## triclinic C₃H₁₀NiO₈ [P-1]
ML-r2SCAN+rVV10 results
effective mass of holes: 11.3 mₑ